Estimated by a model fitted to DFT

low quartz (SiO2), Cd_Si-S_O complex by ML-estimated HSE06 (remark: shallow levels aren't counted) => transition level below conduction band (+2/+1) 6.1 eV
InP in F-43m, vanadium migration by the interstitial mechanism, zinc-blende, charge +3 by ML-DFT-HSE06 => migration barrier 1.49 eV
4H-SiC in P63mc, N replacing a Si atom next to interstitial F by ML-estimated HSE06 (remark: shallow levels aren't counted) => transition level above valence band (0/-1) 2.7 eV
monoclinic HfO2 in P21/c, In on Hf's site next to Li on Hf's site by ML-estimated HSE06 (remark: shallow levels aren't counted) => ε(+1/0) − E_V 0.52 eV
rhombohedral LaAlO3, Be on La's site next to Y on La's site by estimated HSE06 (remark: shallow levels aren't counted) => distance of the +1/0 level below the conduction band 4.75 eV
HfZrO4 in Pc, substitutional Ge on the Zr site immediately neighbouring the K_Zr substitutional defect, an ordered alloy by ML-estimated HSE06 (remark: shallow levels aren't counted) => E_C − ε(+1/-1) 4.49 eV
zinc-blende GaP in F-43m, substitutional F on the P site with Ag on the Ga sublattice as its nearest neighbour by ML-estimated HSE06 (remark: shallow levels aren't counted) => position of the +1/0 level above the VBM 0.13 eV
Ta in Im-3m, Sr_Ta + V_Ta complex, bcc by ML-r2SCAN => migration barrier 1.21 eV
zinc-blende ZnS in F-43m, 1NN complex of a vacancy on the Zn sublattice with an extra K atom between lattice sites by estimated HSE06 (remark: shallow levels aren't counted) => charge transition level (+1/-1) below the conduction band minimum 2.88 eV
bulk 2H-MoS2, first-neighbour pair formed by Mn at a site normally held by Mo and a single F atom replacing S by surrogate HSE06 => binding energy, neutral complex from neutral partners 0.64 eV
α-Al2O3, Mg on Al's site next to P on O's site by ML-HSE06 => binding energy for all-neutral constituents 2.62 eV
bulk 2H-WSe2, complex of Al at a W site and a Ta_W substitution by ML-HSE06 => association energy for Al_W(0) + Ta_W(-1) + h⁺ → Al_W–Ta_W(0) 0.3 eV
w-AlN, Co interstitial beside Ge substituting for Al by estimated HSE06 => binding energy (positive if they attract) (Ge_Al(-1) + Co_i(-1) → Ge_Al–Co_i(-2)) 0.92 eV
sinoite (Si2N2O), nearest-neighbor pair of Re substituting for Si and a Cl atom occupying a N site by ML-HSE06 => binding energy of the complex formed via Cl_N(-2) + Re_Si(-1) → Cl_N–Re_Si(-3) 0.7 eV
wurtzite GaN, interstitial Mo atoms, q = +4 by ML-r2SCAN => diffusion barrier 1.68 eV
h-BN, Ge substituting for B and a single Ca atom replacing B on neighbouring sites by ML-predicted HSE06 => binding energy (positive if they attract) (Ca_B(-1) + Ge_B(0) → Ca_B–Ge_B(-1)) 0.56 eV